Estimated by a model fitted to DFT

formula	functional	work of separation [J/m²]
hexagonal NbB2 (10-11)/tetragonal Ti2N (110) interface	surrogate r²SCAN+rVV10	4.1